These calculated values have been blurred a little, so none is exact

{"formula": "lanthanum oxide (La2O3)", "sg": "P-3m1", "case": "As_i migration, hexagonal, -1 charge state", "xc": "approximate DFT-r2SCAN", "remark": "The lowest form's or the saddle's largest moves, in the smaller cell and then in HSE06, add up to over 0.8 Å, so HSE06's value is less sure", "migration barrier (within the (0 0 1) plane) [eV]": 0.33}